Estimates from a network trained on simulations for possibly hypothetical materials:

Within ML-r²SCAN, Ba$_{3}$Fe$_{4}$O$_{12}$ (Im$\bar{3}$m, no. 229) is found to have a shear modulus of 86 GPa.

Y3Ga5O12 (Ia-3d) was studied in ML-PBEsol, where its bulk modulus equals 170 GPa.

Within ML-r²SCAN, BaCa9Si5 (Fddd) is found to have a hole mass of 1.0 m_e.

KBa2CaHf3VO12 (P1) was studied in ML-r²SCAN, where its shear modulus equals 85 GPa.

Within ML-r2SCAN+rVV10, melt-quenched amorphous Nb$_{0.6}$Ga$_{0.24}$Zr$_{0.16}$O$_{2.18}$ (remark: a learned potential made the glass) is found to have a Young's modulus of 82 GPa.

Within ML-r2SCAN+rVV10, Rb$_{3}$Dy$_{9}$Nb$_{2}$H$_{11}$S$_{19}$ (Pmc2$_{1}$, no. 26) is found to have a formation energy of -1.6 eV/atom.

Within ML-r²SCAN, La6In2Al (Fm-3m) is found to have a shear modulus of 19 GPa.

a-Sr$_{0.6}$Nd$_{0.4}$O$_{0.87}$N$_{0.22}$ on a Si substrate was studied in ML-r2SCAN with hybrid band edges (remark: a learned potential made the glass; this method failed a lab check; 4f levels left out), where its electron barrier equals 0.5 eV.

S in Ni at 850 K was studied in ML-r²SCAN, where its free energy of segregation to grain boundaries equals -1.2 eV.

La in the Pt matrix (T = 750 K) was studied in ML-r²SCAN, where its free energy of segregation to grain boundaries equals -1.4 eV.

SrGa4O7 (C2/c) was studied in ML-r²SCAN, where its static dielectric constant equals 9.

Within an ML model of the study of adsorption in HSE06 (starting from r2SCAN's structures), the (0001) surface of V3InBi2 (P6/mmm) is found to have an adsorption energy of CO by HSE06 of -2.0 eV.